Rough figures, taken from calculations and perturbed at random

| crystal | space group | case | functional | remark | result |
|---|---|---|---|---|---|
| SiC | P63mc | W on interstitial sites carrying total charge 0, 4H | approximate r2SCAN | - | migration enthalpy (within the (0 0 1) plane) 3.1 eV |
| silicon | - | nearest-neighbor pair of substitutional S on the Si sublattice and Pt in place of one Si atom | approximate HSE06 | - | binding energy associated with Pt_Si(-1) + S_Si(+1) → Pt_Si–S_Si(0) 1.07 eV |
| cubic CdTe | - | first-neighbour pair formed by Ag at a site normally held by Cd and a single Ga atom replacing Cd | approximate HSE06 | - | complex binding energy with E_F at the conduction band's bottom 0.6 eV |
| beta-Ga2O3 | C2/m | Be atom occupying a Ga site paired with an O vacancy | approximate HSE06 | - | +1/-1 level, VBM-referenced 4.11 eV |
| quartz-type GeO2 | - | complex of a vacancy left by a missing O atom and a single Al atom replacing Ge at nearest-neighbour separation | approximate HSE06 | - | thermodynamic +1/0 level above the valence band 3.09 eV |
| α-GaN | - | Ca on the Ga site paired with P at a N site | approximate HSE06 | Ca_Ga–P_N can rearrange into a lower defect | neutral-state association energy 0.59 eV |
| polar orthorhombic HfO2 | Pca21 | first-neighbour pair formed by a single Si atom replacing Hf and Mg substituting for Hf | approximate HSE06 | some electrons of Mg_Hf–Si_Hf(-4) may be the host's own; Mg_Hf–Si_Hf(-4) may not be converged | transition level above valence band (-3/-4) 4.91 eV |
| monoclinic ZrO2 | - | Al_Zr-Hf_Zr complex | approximate HSE06 | - | binding energy at E_F = mid-gap 0.15 eV |
| Hf0.5Zr0.5O2 in hafnia's polar orthorhombic form, with Hf and Zr in alternate (001) planes | - | first-neighbour pair formed by C at a site normally held by O and F substituting for O | approximate HSE06 | - | binding energy (positive if they attract) (C_O(-2) + F_O(-1) → C_O–F_O(-3)) 0.45 eV |
| bulk hexagonal BN | - | complex of Si at a site normally held by B and one Si atom in place of a host B atom at nearest-neighbour separation | approximate HSE06 | - | binding energy (positive if they attract) (Si_B(0) + Si_B(+1) → Si_B–Si_B(+1)) 0.52 eV |
| wurtzite ZnO | - | Mg on Zn's site next to a vacancy of Zn | approximate HSE06 | - | ε(+1/0) above the valence band maximum -0.08 eV |
| rutile SnO2 | - | Zn on the Sn site next to Zn in place of one Sn atom | approximate HSE06 | the host may rearrange around Zn_Sn–Zn_Sn(+2) | charge-conserving binding energy for Zn_Sn(+1) + Zn_Sn(+1) → Zn_Sn–Zn_Sn(+2) 0.93 eV |
| SiO2 | P3221 | -1 state of interstitial As, α-quartz | approximate r2SCAN | - | activation energy for migration (along [0 0 1]) 0.76 eV |
| zinc-blende GaSb | - | Be_Ga-Ga_Sb complex | approximate HSE06 | Ga_Sb(0) may not be converged | binding energy associated with Be_Ga(-1) + Ga_Sb(0) → Be_Ga–Ga_Sb(-1) 0.16 eV |
| wurtzite AlN | P63mc | B at an Al site next to a N interstitial | approximate HSE06 | - | ε(+2/+1) above the valence band maximum 1.59 eV |
| InGaZnO4 | P2/m | Sn on the In sublattice paired with the N_O substitutional defect at nearest-neighbour distance, an ordered alloy | approximate HSE06 | N_O–Sn_In(+5) may not be converged; N_O(+4) may not be converged | binding energy for N_O(+4) + Sn_In(+1) → N_O–Sn_In(+5) -1.31 eV |